Estimates from a network trained on simulations for materials that may not exist (not calculations):

Task: estimate the ML-HSE06 + SOC result for a SiGe (Ge content 84.375%)/AlAs heterostructure, coherently strained to (001)-oriented Si0.65625Ge0.34375 (remark: this method failed a lab check).
Answer: electron barrier from the first layer into the second -0.2 eV

Task: estimate the ML-HSE06 + SOC result for an InGaAs (In content 31.25%)/Al0.5Ga0.5As0.3125Sb0.6875 heterostructure, coherently strained to (001)-oriented InP (remark: this method failed a lab check).
Answer: electron barrier from the first layer into the second 1.0 eV

Task: estimate the ML-HSE06 + SOC result for a CdSSe (Se content 18.75%)/GaAsSb (Sb content 81.25%) heterostructure, coherently strained to (001)-oriented InP (remark: this method failed a lab check).
Answer: electron barrier from the first layer into the second 0.6 eV

Task: estimate the ML-HSE06 + SOC result for a SiGe (Ge content 18.75%)/Ge heterostructure, coherently strained to (001)-oriented GaAs (remark: this method failed a lab check).
Answer: electron barrier from the first layer into the second 0.6 eV

Q: What does ML-HSE06 + SOC give for Hg0.5Zn0.5S/Al0.25Ga0.75As on In0.36Ga0.64As(110) (remark: this method failed a lab check)?
A: The electron barrier from the first layer into the second is 0.7 eV.

Q: What does ML-HSE06 + SOC give for Zn0.6875Cd0.3125Se/Cd0.125Zn0.875Se on InP(001) (remark: this method failed a lab check)?
A: The electron barrier from the first layer into the second is 0.1 eV.

Task: estimate the ML-HSE06 + SOC result for In0.5625Al0.1875Ga0.25As/In0.875Al0.125As0.25P0.75 on InP(110) (remark: this method failed a lab check).
Answer: electron barrier from the first layer into the second 0.2 eV

Task: estimate the ML-HSE06 + SOC result for Si0.25Ge0.75/Si0.5Ge0.375Sn0.125 on Si(110) (remark: this method failed a lab check).
Answer: electron barrier from the first layer into the second -0.3 eV

Task: estimate the ML-HSE06 + SOC result for a CdSSe (Se content 31.25%)/In0.3125Ga0.6875As0.25Sb0.75 heterostructure, coherently strained to (001)-oriented GaSb (remark: this method failed a lab check).
Answer: electron barrier from the first layer into the second 0.2 eV

Task: estimate the ML-HSE06 + SOC result for an AlGaAs (Al content 31.25%)/Ge heterostructure, coherently strained to (001)-oriented GaAs (remark: this method failed a lab check).
Answer: electron barrier from the first layer into the second -0.2 eV

Task: estimate the ML-HSE06 + SOC result for In0.0625Al0.6875Ga0.25N/In0.0625Ga0.9375N on GaN(0001) (remark: this method failed a lab check).
Answer: electron barrier from the first layer into the second -0.8 eV

Task: estimate the ML-HSE06 + SOC result for an In0.125Al0.3125Ga0.5625N/AlGaN (Al content 87.5%) heterostructure, coherently strained to (10−10)-oriented In0.25Al0.125Ga0.625N (remark: this method failed a lab check).
Answer: electron barrier from the first layer into the second 0.9 eV